Estimated by a model fitted to DFT

Im-3m Mo(110) on Cmce CoGe2(110) / ML-predicted r2SCAN+rVV10 / work per unit area to separate the interface into two free surfaces: 4.2 J/m^2
film of RbTmS₂(10-11) on strontium nitride bromide (10-11) / ML-predicted r2SCAN+rVV10 / work per unit area to separate the interface into two free surfaces: 0.8 J/m^2
Cmcm TaB(111) on Pm-3m ScPt(110) / ML-predicted r2SCAN+rVV10 / work per unit area to separate the interface into two free surfaces: 3.7 J/m^2
film of aluminum(100) on strontium hydride chloride (001) / ML-predicted r2SCAN+rVV10 (remark: this method failed a lab check: work of separation) / work per unit area to separate the interface into two free surfaces: 0.3 J/m^2
Fm-3m Cu(111) on R-3m CsICl2(11-20) / ML-predicted r2SCAN+rVV10 (remark: this method failed a lab check: work of separation) / work per unit area to separate the interface into two free surfaces: 1.4 J/m^2
P-6m2 MoP(10-10) on P42/nmc HfO2(001) / ML-predicted r2SCAN+rVV10 (remark: this method failed a lab check: work of separation) / work per unit area to separate the interface into two free surfaces: 0.7 J/m^2
film of magnesium oxide (100) on silver cobalt oxide (10-10) / ML-predicted r2SCAN+rVV10 / work per unit area to separate the interface into two free surfaces: 0.9 J/m^2
rhodium(001)/sodium oxide (111) / ML-predicted r2SCAN+rVV10 (remark: this method failed a lab check: a work of adhesion's change between two substrates) / reversible work per unit area to separate the interface into two free surfaces: 0.8 J/m^2
film of actinium dihydride (111) on titanium digermanide (010) / ML-predicted r2SCAN+rVV10 / work per unit area to separate the interface into two free surfaces: 1.6 J/m^2
Pm-3m LuMg(100) on Pnma Cr3C(011) / ML-predicted r2SCAN+rVV10 / work per unit area to separate the interface into two free surfaces: 3.9 J/m^2
film of thorium monoselenide (100) on beryllium oxide (10-10) / ML-predicted r2SCAN+rVV10 (remark: this method failed a lab check: work of separation) / work per unit area to separate the interface into two free surfaces: 1.2 J/m^2
film of niobium(110) on yttrium orthosilicate (20-1) / ML-predicted r2SCAN+rVV10 (remark: this method failed a lab check: work of separation) / work per unit area to separate the interface into two free surfaces: 1.7 J/m^2
P4/mmm TiAlN2(001) [rock salt (100)] on I4/mcm Fe2B(101) / ML-predicted r2SCAN+rVV10 / work per unit area to separate the interface into two free surfaces: 3.1 J/m^2
film of TiGa₃(001) on Ti₅Te₄(110) / ML-predicted r2SCAN+rVV10 / work per unit area to separate the interface into two free surfaces: 1.5 J/m^2
film of nickel disilicide (111) on HoMg(110) / ML-predicted r2SCAN+rVV10 / work per unit area to separate the interface into two free surfaces: 2.8 J/m^2
film of platinum manganese (110) on copper indium sulfide (110) / ML-predicted r2SCAN+rVV10 (remark: this method failed a lab check: work of separation) / work per unit area to separate the interface into two free surfaces: 1.6 J/m^2
film of Y₂BiO₂(001) on calcium sulfide (100) / ML-predicted r2SCAN+rVV10 (remark: this method failed a lab check: work of separation) / work per unit area to separate the interface into two free surfaces: 1.1 J/m^2
P-3m1 HfTe2(0001) on R3m KNO3(11-20) / ML-predicted r2SCAN+rVV10 (remark: this method failed a lab check: work of separation) / work per unit area to separate the interface into two free surfaces: 0.2 J/m^2
P4/mmm TiAl(110) on Pnma Cr3C(011) / ML-predicted r2SCAN+rVV10 / work per unit area to separate the interface into two free surfaces: 4.4 J/m^2
film of molybdenum monocarbide (10-10) on zirconium digermanide (010) / ML-predicted r2SCAN+rVV10 / work per unit area to separate the interface into two free surfaces: 3.7 J/m^2
R-3m B13C2(0001) on Pnma TlAgTe(101) / ML-predicted r2SCAN+rVV10 (remark: this method failed a lab check: work of separation) / work per unit area to separate the interface into two free surfaces: 1.3 J/m^2
I4/mcm TiSb2(101) on P-3m1 BaMg2As2(10-11) / ML-predicted r2SCAN+rVV10 (remark: this method failed a lab check: work of separation) / work per unit area to separate the interface into two free surfaces: 0.7 J/m^2
film of NaHoS₂(0001) on La₄O₄Se₃(100) / ML-predicted r2SCAN+rVV10 / work per unit area to separate the interface into two free surfaces: 0.7 J/m^2
film of titanium aluminide (001) on NdHg(110) / ML-predicted r2SCAN+rVV10 / work per unit area to separate the interface into two free surfaces: 2.8 J/m^2